Calculated results with some random noise added

Compound; Space group; Case; Method; Remark; Result
baddeleyite-type HfO2; -; one Lu atom in place of a host Hf atom as a nearest neighbour of interstitial F; approximate HSE06; "the host may rearrange around Lu_Hf–F_i(-1); Lu_Hf–F_i can rearrange into a lower defect"; -1/-2 charge-state transition energy above the VBM 1.68 eV
SrTiO3; I4/mcm; Au atom at an interstitial site with charge +1, tetragonal; approximate r2SCAN; -; migration barrier (in all three dimensions) 1.49 eV
β-Ga2O3; -; 1NN complex of N on the O sublattice with Zn substituting for Ga; approximate HSE06; -; E(-1/-2) − E_VBM 3.05 eV
monoclinic ZrO2; -; Hf on Zr's site next to La on Zr's site; approximate HSE06; -; binding energy in the neutral charge state -0.4 eV
HfSiO4; I41/amd; Y_Hf substitutional defect and substitutional Y on the Hf site side by side; approximate HSE06; -; binding energy, neutral complex from neutral partners 0.3 eV
rock-salt MgO; -; Li_Mg-H_i pair; approximate HSE06; -; binding energy of the complex formed via Li_Mg(-1) + H_i(+1) → Li_Mg–H_i(0) 0.75 eV
β-Si3N4; -; Cr_int carrying total charge +1, unpaired electrons: 5; approximate r2SCAN; -; energy barrier for diffusion (excluding formation) (along [0 0 1]) 0.01 eV
CaF2; Fm-3m; S atom at an interstitial site carrying total charge -2, fluorite-type; approximate r2SCAN; "r2SCAN's barrier changed by -0.87 eV from the smaller supercell to the larger, so it may not be converged in the cell's size; In r2SCAN a form with the displaced host atom further from the guest, or the host further rearranged, lies up to 0.8 eV below the lowest compact form; The lowest form's or the saddle's largest moves, in the smaller cell and then in HSE06, add up to over 0.8 Å, so HSE06's value is less sure"; long-range migration barrier (within the (1 1 1) plane) 0.5 eV
h-BN; P63/mmc; B vacancy paired with the N vacancy; approximate HSE06; the host may rearrange around v_B–v_N(-2); -1/-2 transition level relative to the CBM (downward) 1.71 eV
4H-SiC; -; Ti on Si's site next to interstitial H; approximate HSE06; -; energy of the +1/-1 transition above the valence band top 1.89 eV
bixbyite In2O3; -; interstitially diffusing P [+5]; approximate r2SCAN; r2SCAN's barrier changed by -0.57 eV from the smaller supercell to the larger, so it may not be converged in the cell's size; migration energy (in all three dimensions) 2.07 eV
alpha-Al2O3; R-3c; Ca_Al-V_O pair; approximate HSE06; -; depth of the +1/0 level below the CBM 4.44 eV
diamond cubic Si; Fd-3m; complex of S in place of one Si atom and a N interstitial; approximate HSE06; at or just beyond a band edge in HSE06; transition level above valence band (0/-1) 1.54 eV
Ge-I; -; Sb occupying one Ge site as a nearest neighbour of B at a site normally held by Ge; approximate HSE06; -; binding energy at E_F = mid-gap 0.08 eV
wurtzite AlN; -; C atom occupying a N site paired with substitutional Ge on the Al sublattice; approximate HSE06; -; binding energy for C_N(0) + Ge_Al(+1) → C_N–Ge_Al(+1) 0.68 eV
HfZrO4; Pc; F on O's site next to a vacancy of O, an ordered alloy; approximate HSE06; -; transition level above valence band (0/-3) 5.05 eV